Estimated by a model fitted to DFT

When P2/c ScTaO4(010) on R-3 MgPdF6(01-12) is calculated with surrogate r2SCAN+rVV10, the interfacial work of separation is 1.04 J m⁻². We ran surrogate r2SCAN+rVV10 on BaMoO$_3$(100) on a TiNiSn(100) substrate (remark: this method failed a lab check: work of separation) and found that its interfacial work of separation is 2.49 J m⁻². When Ru(10$\bar{1}$0) on a LaCuO$_2$(11$\bar{2}$0) substrate is calculated with surrogate r2SCAN+rVV10 (remark: this method failed a lab check: work of separation), the interfacial work of separation is 1.58 J m⁻². When BaO$_2$(001) on a cubic SrZrO$_3$(100) substrate is calculated with surrogate r2SCAN+rVV10, the interfacial work of separation is 0.76 J m⁻². When CuTe(001) on a Ca(111) substrate is calculated with surrogate r2SCAN+rVV10, the interfacial work of separation is 1.72 J m⁻². When Pm-3m FeCo(110) on I-43d Y2C3(100) is calculated with surrogate r2SCAN+rVV10, the interfacial work of separation is 2.63 J m⁻². When CoB(001) on an Os(10$\bar{1}$1) substrate is calculated with surrogate r2SCAN+rVV10, the interfacial work of separation is 5.45 J m⁻². We ran surrogate r2SCAN+rVV10 on Y$_2$BiO$_2$(101) on a Ga$_2$S$_3$(010) substrate (remark: this method failed a lab check: work of separation) and found that its interfacial work of separation is 1.22 J m⁻². We ran surrogate r2SCAN+rVV10 on PaOBr$_3$(10$\bar{1}$) on a CaTiO$_3$(100) substrate and found that its interfacial work of separation is 0.67 J m⁻². We ran surrogate r2SCAN+rVV10 on SrHg(100) on a NiSb$_2$(101) substrate and found that its interfacial work of separation is 1.64 J m⁻². When HfSi(001) on a TaAs(103) substrate is calculated with surrogate r2SCAN+rVV10, the interfacial work of separation is 2.1 J m⁻². We ran surrogate r2SCAN+rVV10 on ZnCl$_2$(110) on a TbVO$_4$(110) substrate and found that its interfacial work of separation is 0.86 J m⁻².